Approximate values: calculated results with some random noise added.

When the Zn impurity in HCP Co at T = 400 K is treated with approximate r2SCAN, the grain boundary segregation energy for the lowest-energy site is about -0.19 eV.
The value we adopt for the approximate r2SCAN grain boundary segregation energy for the lowest-energy site of the Ni impurity in HCP Co at T = 700 K is -0.1 eV.
The approximate r2SCAN functional places the grain boundary segregation energy for the lowest-energy site for Se in Ta at 600 K at about -3.06 eV.
Going by approximate r2SCAN, the grain boundary segregation energy for the lowest-energy site for the Pt(Mo) alloy at 700 K should be about -0.18 eV.
Turning to the Ni(Co) alloy at 400 K, the approximate r2SCAN grain boundary segregation energy for the lowest-energy site amounts to 0.11 eV.
At the approximate r2SCAN level, the grain boundary segregation energy for the lowest-energy site for the Pt(Mn) alloy at 700 K is about -0.2 eV.
Approximate r2SCAN puts the grain boundary segregation energy for the lowest-energy site for the Ni(Rh) alloy at 850 K at -0.63 eV.
Question: For the Al(As) alloy at 400 K, what is the grain boundary segregation energy for the lowest-energy site in approximate r2SCAN? Answer: about -0.61 eV.
Based on approximate r2SCAN, the grain boundary segregation energy for the lowest-energy site for the Ni(Sr) alloy at 700 K is estimated at -2.20 eV.
As for the Ti impurity in HCP Co at T = 600 K, the grain boundary segregation energy for the lowest-energy site with approximate r2SCAN comes out at about -0.37 eV.
Checked the approximate r2SCAN grain boundary segregation energy for the lowest-energy site for Mo in Co at 400 K and got about -0.63 eV.
In the approximate r2SCAN description of the Mo(Tl) alloy at 400 K, the grain boundary segregation energy for the lowest-energy site is about -1.31 eV.
Result for the Ru(Tc) alloy at 600 K, approximate r2SCAN level, grain boundary segregation energy for the lowest-energy site: -0.33 eV.
With approximate r2SCAN, the grain boundary segregation energy for the lowest-energy site for the Mo(Be) alloy at 900 K is -1.95 eV.
What does approximate r2SCAN give for the grain boundary segregation energy for the lowest-energy site of Bi in Au at 750 K? -0.7 eV.
Turning to the Co(Sn) alloy at 400 K, the approximate r2SCAN grain boundary segregation energy for the lowest-energy site amounts to about -0.94 eV.
[approximate r2SCAN] The grain boundary segregation energy for the lowest-energy site for the Ru(Ca) alloy at 600 K is about -1.73 eV.
